Properties predicted by machine learning for possibly hypothetical materials.

At the ML-r2SCAN shifted to the HSE06 gap level, NaCu2(SeO3)2(OH) [Pnma] shows an index of refraction along c at a wavelength of 589 nm of 1.88.
According to ML-r2SCAN shifted to the HSE06 gap, AcBiO₃ [P2₁/c] has an index of refraction along c at a wavelength of 589 nm of 2.24.
According to ML-r2SCAN+rVV10 shifted to the HSE06 gap, NaAgSn₂Br₆ [R3] has an index of refraction along c at a wavelength of 589 nm of 2.27.
According to ML-r2SCAN shifted to the HSE06 gap, SrPdTeO₆ [P312] has an index of refraction along c at a wavelength of 589 nm of 2.02.
According to ML-r2SCAN+rVV10 shifted to the HSE06 gap, Ba2SiTe2S2 [P21/m] has an index of refraction along c at a wavelength of 589 nm of 2.57.
According to ML-r2SCAN+rVV10 shifted to the HSE06 gap, NaAg₂Cl₃ [Immm] has an index of refraction along c at a wavelength of 589 nm of 1.92.
At the ML-r2SCAN shifted to the HSE06 gap with spin–orbit coupling level, CsPa₂O₅F [P4/mmm] shows an index of refraction along c at a wavelength of 589 nm of 1.90.
At the ML-r2SCAN shifted to the HSE06 gap level, RbAg₂SbO₄ [I-42m] shows an index of refraction along c at a wavelength of 589 nm of 2.02.
At the ML-r2SCAN shifted to the HSE06 gap level, Gd₂ZrTe₅ [Pnma] shows an index of refraction along c at a wavelength of 589 nm of 4.24.
According to ML-r2SCAN shifted to the HSE06 gap, Na2LaYO4 [I-4] has an index of refraction along c at a wavelength of 589 nm of 1.85.
According to ML-r2SCAN shifted to the HSE06 gap, SrP₂O₆ [P6₃/mcm] has an index of refraction along c at a wavelength of 589 nm of 1.59.
According to ML-r2SCAN+rVV10 shifted to the HSE06 gap, CuHgSI [Pna2₁] has an index of refraction along c at a wavelength of 589 nm of 2.93.
At the ML-r2SCAN+U shifted to the HSE06 gap level, Y₃ScCoO₆ [R-3c] shows an index of refraction along c at a wavelength of 589 nm of 2.19.
According to ML-r2SCAN shifted to the HSE06 gap, SrSnSe₂ [R-3m] has an index of refraction along c at a wavelength of 589 nm of 3.33.
At the ML-r2SCAN shifted to the HSE06 gap level, NaPa₂O₅F [P4/mmm] shows an index of refraction along c at a wavelength of 589 nm of 1.91.
According to ML-r2SCAN shifted to the HSE06 gap, La(HCO₂)₃ [I4₁/amd] has an index of refraction along c at a wavelength of 589 nm of 1.63.
At the ML-r2SCAN shifted to the HSE06 gap level, NaY₂LiS₄ [Imma] shows an index of refraction along c at a wavelength of 589 nm of 2.36.
According to ML-r2SCAN+rVV10 shifted to the HSE06 gap, K₅PdO₂At [P4/mmm] has an index of refraction along c at a wavelength of 589 nm of 1.97.
At the ML-r2SCAN+U+rVV10 shifted to the HSE06 gap level, KSrUBr₆ [P-31c] shows an index of refraction along c at a wavelength of 589 nm of 1.75.
According to ML-r2SCAN shifted to the HSE06 gap with spin–orbit coupling, Y₂PoS₂ [C2/c] has an index of refraction along c at a wavelength of 589 nm of 3.27.
At the ML-r2SCAN shifted to the HSE06 gap level, SrAg₂F₆ [Cmcm] shows an index of refraction along c at a wavelength of 589 nm of 1.88.
At the ML-r2SCAN+rVV10 shifted to the HSE06 gap level, LiBi₃Sb₂Se₆S₃ [R-3] shows an index of refraction along c at a wavelength of 589 nm of 4.44.
At the ML-r2SCAN shifted to the HSE06 gap level, KLi6CrO6 [R-3m] shows an index of refraction along c at a wavelength of 589 nm of 2.10.
According to ML-r2SCAN shifted to the HSE06 gap with spin–orbit coupling, In₅GaSiSe₁₁ [Cmc2₁] has an index of refraction along c at a wavelength of 589 nm of 3.18.